Estimated by a model fitted to DFT

| compound | symmetry | system | method | defect-pair binding energy for Be_Si(-2) + C_O(-2) → Be_Si–C_O(-4) [eV] |
|---|---|---|---|---|
| alpha-quartz SiO2 | P3221 | Be substituting for Si adjacent to one C atom in place of a host O atom | ML-estimated HSE06 | -3.37 |